Estimates for ideal, clean interfaces

surrogate r²SCAN+rVV10 gives hexagonal ScTe(10-10) on top of cubic FeCo(110) a work per unit area to separate the interface into two free surfaces of 1.47 J/m2.
surrogate r²SCAN+rVV10 gives hexagonal WN(10-10) on top of trigonal HfTe2(0001) a work per unit area to separate the interface into two free surfaces of 0.49 J/m2.
surrogate r²SCAN+rVV10 gives cubic Mg2Ge(110) on top of perovskite YScO3(100) a work per unit area to separate the interface into two free surfaces of 1.28 J/m2.
surrogate r²SCAN+rVV10 predicts that antiperovskite Ti3AlN(110) on top of bcc Li(100) has a work per unit area to separate the interface into two free surfaces of 2.11 J/m2.
surrogate r²SCAN+rVV10 predicts that tetragonal Cu2ZnGeSe4(001) on top of tetragonal HfO2(001) has a work per unit area to separate the interface into two free surfaces of 0.44 J/m2.
surrogate r²SCAN+rVV10 gives fluorite-type PtIn2(111) on top of rhombohedral RbDyS2(10-11) (remark: this method failed a lab check: work of separation) a work per unit area to separate the interface into two free surfaces of 0.67 J/m2.
surrogate r²SCAN+rVV10 gives SiC(110) [F-43m] on top of cubic KMgF3(110) a work per unit area to separate the interface into two free surfaces of 1.67 J/m2.
surrogate r²SCAN+rVV10 predicts that cubic AlP(110) on top of orthorhombic Bi2SiO5(110) has a work per unit area to separate the interface into two free surfaces of 1.88 J/m2.
surrogate r²SCAN+rVV10 predicts that the interface between Sr(111) and polar orthorhombic hafnia-type ZrO2(110) (remark: this method failed a lab check: a work of adhesion's change between two substrates) has a reversible work per unit area to separate the interface into two free surfaces of 1.35 J/m2.
surrogate r²SCAN+rVV10 gives tetragonal Nb21S8(100) on top of monoclinic TaAs2(10-1) a work per unit area to separate the interface into two free surfaces of 2.47 J/m2.
surrogate r²SCAN+rVV10 gives P63/m Nb3S4(10-10) on P213 PdGa(110) a work per unit area to separate the interface into two free surfaces of 1.68 J/m2.
surrogate r²SCAN+rVV10 gives cubic YP(100) on top of cubic PdCu3(110) a work per unit area to separate the interface into two free surfaces of 2.12 J/m2.
surrogate r²SCAN+rVV10 gives pyroxene-type BiGaO3(001) on top of orthorhombic TiP2S6(100) a work per unit area to separate the interface into two free surfaces of 0.34 J/m2.
surrogate r²SCAN+rVV10 predicts that orthorhombic Cs2S3(110) on top of tetragonal Bi2O2Se(112) has a work per unit area to separate the interface into two free surfaces of 0.36 J/m2.
surrogate r²SCAN+rVV10 gives C2/m TaTe2(20-1) on Pbcm PbO(100) (remark: this method failed a lab check: work of separation) a work per unit area to separate the interface into two free surfaces of 0.33 J/m2.
surrogate r²SCAN+rVV10 gives cubic HoTl(100) on top of rhombohedral Y2C(10-14) a work per unit area to separate the interface into two free surfaces of 2.26 J/m2.